These calculated values have been blurred a little, so none is exact.

[approximate HSE06 hybrid DFT] The (3+/2+) CTL above the VBM for N on O's site next to Zr on In's site in bixbyite In2O3 (Ia-3) (remark: N_O–Zr_In(+3) has rearranged away from the named sites) is 0.7 eV.
As for Te at a substitutional site adjacent to Te at a substitutional site (Te_Si–Te_Si) in Si, the E_bind for neutral pair from neutral constituents (energy released on pairing) with approximate HSE06 hybrid DFT comes out at 1.81 eV.
Our approximate r2SCAN+rVV10 with HSE06 band edges estimate of the valence band lineup (MgAl2Se4 measured from CF) for CF on MgAl2Se4 (remark: this method failed a lab check: barrier for holes) is 3.4 eV.
The approximate HSE06 hybrid DFT functional places the (2+/0) CTL above the VBM for a substitutional S impurity at the O site adjacent to an O vacancy defect (S_O–Vac_O) in ZnO at 1.76 eV.
In this work, the work of separation W_sep for Fm-3m Pd(111) on P63/mmc Na3As(0001) (remark: this method failed a lab check: work of separation) at the approximate r2SCAN+rVV10 level is 1.33 J/m².
Q: What is the approximate r2SCAN+rVV10 with HSE06 band edges valence band lineup (MoSSe measured from HgI2) for HgI2 on MoSSe (remark: this method failed a lab check: barrier for holes)? A: 0.88 eV.
Density functional theory with approximate r2SCAN+rVV10 puts the work of separation W_sep for P4mm BaTiO3(110) on R3m Sb2TeSe2(0001) at about 0.82 J/m².
